Surrogate-model predictions

Crystal & Method & Remark & Work of separation [J/m²] \\
\hline
film of rhombohedral NdAlO3 (10-14) on cubic Ar (100) & estimated r2SCAN+rVV10 & - & 0.16 \\
Ta (110)/CrB-structured VB (111) & estimated r2SCAN+rVV10 & this method has passed no lab check, and failed one on pairs that react & 5.08 \\
film of cubic ZrRu (110) on tetragonal Ti5Se4 (100) & estimated r2SCAN+rVV10 & - & 1.83 \\
film of orthorhombic MoP2 (010) on cubic BeSe (110) & estimated r2SCAN+rVV10 & this method failed a lab check: work of separation & 0.34 \\
film of L12 ThRh3 (100) on tetragonal SrS2 (112) & estimated r2SCAN+rVV10 & this method failed a lab check: work of separation & 3.18 \\
film of trigonal CaZn2As2 (10-11) on rhombohedral RbErS2 (10-11) & estimated r2SCAN+rVV10 & - & 0.64 \\
film of tetragonal Ta2Ni (110) on hexagonal CdS (0001)A & estimated r2SCAN+rVV10 & this method failed a lab check: work of separation & 2.92 \\
film of hexagonal Tc (0001) on CaCu5-type YCo5 (0001) & estimated r2SCAN+rVV10 & - & 4.51 \\
film of rutile-type IrO2 (100) on CrB-type TaB (001) & estimated r2SCAN+rVV10 & - & 5 \\
Ce(001) on Ni2Si(100) (Co2Si structure) & estimated r2SCAN+rVV10 & this method has passed no lab check, and failed one on pairs that react & 3.44 \\
film of hexagonal Ru (0001) on orthorhombic RuAs2 (010) & estimated r2SCAN+rVV10 & this method failed a lab check: work of separation & 3.11 \\
P213 RhSi(110) on Pnnm RuSb2(110) & estimated r2SCAN+rVV10 & this method failed a lab check: work of separation & 1.75 \\
F-43m HfPdSn(100) on Fd-3m Ge(100) & estimated r2SCAN+rVV10 & - & 2.13 \\
NiAl(110) on Hf-ended HfB2(0001) (aluminium diboride structure) & estimated r2SCAN+rVV10 & this method has passed no lab check, and failed one on pairs that react & 4.19 \\
film of monoclinic Pt3Si (11-1) on corundum-type Cr2O3 (01-12) & estimated r2SCAN+rVV10 & this method failed a lab check: work of separation & 1.73 \\
film of CrSi2-type TaGe2 (0001) on cubic ZnTe (111)B & estimated r2SCAN+rVV10 & this method failed a lab check: work of separation & 1.08 \\
P63/mmc LiO(11-20) on Pm-3m CsBr(110) & estimated r2SCAN+rVV10 & - & 0.71 \\
I-4 Zr3Te(100) on Fd-3m ZnAl2O4(100) & estimated r2SCAN+rVV10 & this method failed a lab check: work of separation & 3.16 \\
film of tetragonal Cr5B3 (112) on orthorhombic CuSbS2 (001) & estimated r2SCAN+rVV10 & this method failed a lab check: work of separation & 3.16 \\
I4/mcm W2B(101) on I-42m Cu2CdSiTe4(110) & estimated r2SCAN+rVV10 & this method failed a lab check: work of separation & 2.41 \\
film of hexagonal Hf (0001) on monoclinic Sc2Si2O7 (110) & estimated r2SCAN+rVV10 & this method failed a lab check: work of separation & 1.74 \\
film of rhombohedral Bi2Te2Se (0001) on cubic C (111) & estimated r2SCAN+rVV10 & - & 1 \\
film of hexagonal Ti3Se4 (10-10) on half-Heusler TmNiSb (110) & estimated r2SCAN+rVV10 & this method failed a lab check: work of separation & 1.45 \\
film of α-Al (111) on cubic ScPt3 (110) & estimated r2SCAN+rVV10 & - & 4.57 \\
film of hexagonal V2AlC (10-10) on trigonal ZrSe2 (0001) & estimated r2SCAN+rVV10 & this method failed a lab check: work of separation & 0.7 \\
film of cubic HoTl (111) on hexagonal Dy (0001) & estimated r2SCAN+rVV10 & - & 2.13 \\
film of rhombohedral Fe2O3 (01-12) on cubic Cu3TaS4 (110) & estimated r2SCAN+rVV10 & - & 0.59 \\
film of orthorhombic GdScO3 (110) on rhombohedral AgScO2 (0001) & estimated r2SCAN+rVV10 & - & 1.69 \\
film of L21 Co2FeSi (111) on orthorhombic Zr3AlN (001) & estimated r2SCAN+rVV10 & - & 4.26 \\
film of orthorhombic ZrGe2 (010) on body-centered cubic K (111) & estimated r2SCAN+rVV10 & - & 1.24 \\
Ca (001)/tugarinovite-structured MoO2 (010) & estimated r2SCAN+rVV10 & this method has passed no lab check, and failed one on pairs that react & 2.63 \\
NiAl (110)/TiSi2 (010) (C49 type) & estimated r2SCAN+rVV10 & this method has passed no lab check, and failed one on pairs that react & 2.89 \\